Estimates, from a fitted model

ML-estimated elastic constant C44 [GPa]:
Ba3S2 11.7
Hf0.46Y0.54O1.909 94
V0.95Mn0.05N 135
Tl3Pd7 43.2
Pm-3n Ta2Sb2 72
TaTiV 39.1
Na0.15K0.85LiSe 14.8
CsCd2 6.5
HoNi2B2N 74
Co0.2Mg1.8Si 41.3
ScGaO3 96
Tm2In3As2P3 27.6
K2ZrH6 16.3
CsCeO2 25.7
YOs 51
TbAgSn 52
Mn0.66Fe0.34O 60
KNiCF7 15.2
Ti0.93Ca1.7Mn0.3 14.3
P63/mmc MnPtN 43.7
K3Li3PbSe3O13 21.3
CuRh4 152
Bi2Hf0.4Zr1.6O7 55
NiS0.5O0.5 52
K5YMg2Cl12O24 10.1
Mo3Sb5.2Te1.8 76
MoNbCo0.2V0.8 54
La4Pt2SO7 47.3
La0.93Y0.07Cu2 16.1
Sc0.98Mg0.02 30.0
Ca0.7Cd0.3Se 22.7
TaAlS4 20.7